Properties predicted by machine learning for possibly hypothetical materials (not simulated directly).

MgMnAs2O7 in P2_1/c, No. 14; ML-r²SCAN+U shifted to the HSE06 gap; estimated onset above band gap 0.92 eV
Y2ScPd2 in P4/mbm, No. 127; ML-r2SCAN meta-GGA; highest phonon frequency 198 cm-1
Ba8InGa2 in Imm2, No. 44; ML-r2SCAN meta-GGA; states at Fermi level with spin-orbit coupling 0.49 per eV per atom
ZnNi2F6 in P-31m; ML-r²SCAN+U; vibrational free energy (200 K) 41 meV/atom